# Predictions of a model fitted to DFT

We ran ML-r2SCAN meta-GGA on Ir2InGa2 [P4/mbm, No. 127] and found that its estimated band gap is 0.00 eV.